Estimated by a model fitted to DFT

* ZnS (space group F-43m), As(i), q = +1, zinc-blende: ML-r2SCAN migration barrier 0.78 eV
* bixbyite Y2O3, Ti_Y + V_Y complex [-4]: ML-r2SCAN kinetic barrier to long-range diffusion 2.46 eV
* SiC, diffusing P interstitials [-1], 3C: ML-predicted HSE06 diffusion barrier 1.65 eV
* tetragonal ZrO2, +2 state of diffusing Mg interstitials: ML-estimated HSE06 migration energy 2.16 eV
* Al2O3, interstitial Br [+3], θ-phase: ML-estimated r2SCAN migration energy 1.09 eV
* GaN (space group P63mc), H(i), q = -1, wurtzite: surrogate HSE06 migration barrier 1.59 eV
* orthorhombic NiSi, Te substituting Ni and migrating via a Ni vacancy: ML-estimated r2SCAN migration barrier 2.47 eV
* TiO2 (space group P42/mnm), Fe on interstitial sites carrying total charge +3, rutile: surrogate r2SCAN migration energy 1.19 eV
* ZnSe (space group F-43m), Ga_Se-V_Se pair with charge +1, zinc-blende: estimated r2SCAN hopping barrier for long-range diffusion 1.78 eV
* C (space group Fd-3m), Ga migration by the interstitial mechanism, diamond-cubic, charge 0: ML-predicted r2SCAN migration barrier 3.17 eV
* MgO (space group Fm-3m), interstitial I diffusion, rock-salt, charge -1: ML-estimated r2SCAN migration enthalpy 1.69 eV
* Rh (space group Fm-3m), vacancy-mediated Zr_Rh (V_Rh partner), fcc: ML-estimated r2SCAN migration barrier 1.88 eV
* SnO2 (space group P42/mnm), Br interstitial carrying total charge +1, rutile: ML-estimated r2SCAN migration barrier 0.49 eV